Predictions of a model fitted to DFT for possibly hypothetical materials (not calculations)

ML-RPBE run on CaCu3Mn2Ru2S12 in #12, (001) surface plane finished: CH3 adsorption energy using the revised PBE functional of Hammer, Hansen and Nørskov = 0.54 eV
ML-r2SCAN run on Zr3PtC in #74, (112) surface plane finished: adsorption energy E_ads of O at the r2SCAN level = -3.14 eV
ML-RPBE run on Ni3IrSi4 in #11, (012) surface plane finished: ΔE_H (RPBE) = -0.56 eV
ML-r2SCAN run on K4Br7Ge2 in #156, (11-20) surface plane finished: r2SCAN Ead(COOH) = -0.46 eV
ML-RPBE run on Sr3Mg4 in #139, (114) surface plane finished: ΔE_C (RPBE) = 2.72 eV
an ML model of the study of adsorption in HSE06 (starting from r2SCAN's structures) run on LaScO3 in P-3m1, (0001) surface finished: E_ads of CH3 (HSE06) = 1.81 eV
ML-RPBE run on Co2VSe3 in #11, (10-1) surface plane finished: CO adsorption energy using the revised PBE functional of Hammer, Hansen and Nørskov = -0.24 eV
ML-r2SCAN run on Ni7Sn8 in #10, (20-1) surface plane finished: r2SCAN Ead(NH2) = -0.18 eV
ML-RPBE run on Tm2RuAl in #123, (100) surface plane finished: ΔE_H (RPBE) = -0.76 eV
an ML model of the study of adsorption in HSE06 (starting from r2SCAN's structures) run on Zr4GaAlC2 in R3m, (11-20) surface finished: C adsorption energy (HSE06) = 1.64 eV
an ML model of the study of adsorption in HSE06 (starting from r2SCAN's structures) run on Sr2RuAs in Pnma, (100) surface finished: E_ads of CO (HSE06) = -2.10 eV
ML-RPBE run on KZn4In4Bi2Au8 in #38, (100) surface plane finished: OH adsorption energy using the revised PBE functional of Hammer, Hansen and Nørskov = -0.19 eV
an ML model of the study of adsorption in HSE06 (starting from r2SCAN's structures) run on FeIn5Al4 in #123, (110) surface plane finished: H adsorption energy (HSE06) = -0.15 eV
an ML model of the study of adsorption in HSE06 (starting from r2SCAN+rVV10's structures) run on Nb3Sn2Te3H4F14 in #1, (010) surface plane finished: H adsorption energy (HSE06) = 0.16 eV
an ML model of the study of adsorption in HSE06+D4 (starting from r2SCAN+rVV10's structures) run on PrCu9Zn3 in #12, (31-2) surface plane finished: CO adsorption energy (HSE06+D4) = -1.19 eV
ML-RPBE run on Be3Fe10Mo3Rh2 in #123, (111) surface plane finished: ΔE_N (RPBE) = -1.38 eV
ML-BEEF-vdW, on RPBE's structures run on Sr2Ag2Zn15 in R-3m, (11-23) surface finished: ΔE_ads of H* (DFT, BEEF-vdW) = -0.08 eV
ML-BEEF-vdW, on RPBE's structures run on LiAlGe5 in #5, (021) surface plane finished: ΔE_ads of H* (DFT, BEEF-vdW) = -0.28 eV
ML-r2SCAN run on FeNi4V3 in #123, (001) surface plane finished: adsorption energy E_ads of O at the r2SCAN level = -1.45 eV
ML-r2SCAN run on Y4HfFe6Si8 in #71, (101) surface plane finished: adsorption energy E_ads of S at the r2SCAN level = -2.88 eV
ML-RPBE run on NaCeNiS3 in #63, (010) surface plane finished: ΔE_H (RPBE) = 0.14 eV
ML-r2SCAN run on NiSeGe in #129, (111) surface plane finished: adsorption energy E_ads of H at the r2SCAN level = -0.07 eV
ML-RPBE run on BiHf6C8 in #225, (100) surface plane finished: ΔE_Cl (RPBE) = -1.18 eV
ML-r2SCAN run on NdZrB4 in #191, (10-12) surface plane finished: adsorption energy E_ads of H at the r2SCAN level = -1.21 eV
an ML model of the study of adsorption in HSE06+D4 (starting from r2SCAN's structures) run on Sn(TeO3)2 in #14, (011) surface plane finished: H2O adsorption energy (HSE06+D4) = -1.08 eV
ML-RPBE run on TlNiGa2 in #225, (110) surface plane finished: ΔE_H (RPBE) = 0.15 eV
ML-RPBE run on MnIrSi3 in #60, (010) surface plane finished: ΔE_O (RPBE) = -0.69 eV
ML-RPBE run on Cr3Mo in Fm-3m, (110) surface finished: CO adsorption energy using the revised PBE functional of Hammer, Hansen and Nørskov = -1.78 eV
an ML model of the study of adsorption in HSE06 (starting from r2SCAN's structures) run on TiNiPdAu in #119, (001) surface plane finished: O adsorption energy (HSE06) = -0.65 eV
ML-RPBE run on CdY2O4 in #63, (130) surface plane finished: ΔE_C (RPBE) = 4.32 eV
ML-RPBE run on RhZrTe4 in #13, (10-1) surface plane finished: ΔE_C (RPBE) = 4.01 eV
ML-RPBE run on Ta2Al2Ge3 in #12, (31-1) surface plane finished: ΔE_H (RPBE) = -0.36 eV